Estimated by a model fitted to DFT

ML-r²SCAN+rVV10 run on P-3m1 HfTe2(0001) on R-3m LiCoO2(10-14) (remark: this method failed a lab check: work of separation) finished: work of interfacial separation = 0.4 J m⁻²